Estimates from a network trained on simulations for known or invented materials (not calculations).

[ML-r2SCAN] MgAlBO4 (010) surface in Pc: ionization potential = 6.50 eV
[ML-r2SCAN] PbPt(PO4)2 (10-1) surface in C2/m: ionization potential = 7.12 eV
[ML-r2SCAN+rVV10] potassium lanthanum niobium oxide (KLaNb2O7) in C2/m, (001)-oriented surface: ionization potential = 5.40 eV
[ML-r2SCAN] Be2BiAsN4 in I-42m, (001) surface: ionization potential = 4.62 eV
[ML-r2SCAN+rVV10] lithium indium ditelluride (110) surface in I-42d: ionization potential = 5.80 eV
[ML-r2SCAN] magnesium calcium sulfide (MgCa4S5) in I-4, (110)-oriented surface: ionization potential = 5.50 eV
[ML-r2SCAN] C3H6O2 (010) surface in Pnma: ionization potential = 6.10 eV
[ML-r2SCAN] ordered Zr0.75Ti0.25O2 (001) surface in P2_1/c: ionization potential = 7.54 eV
[ML-r2SCAN+rVV10] silver zinc gallium selenide (AgZnGaSe3) in I-42d, (110)-oriented surface: ionization potential = 5.94 eV
[ML-r2SCAN+rVV10] CsRb2Na4Ag2P3 (105) surface in I4/mmm: ionization potential = 2.15 eV
[ML-r2SCAN+rVV10] NaInSiTe4 (100) surface in I-4: ionization potential = 5.61 eV
[ML-r2SCAN+rVV10] B2SO6 (101) surface in I-42m: ionization potential = 8.81 eV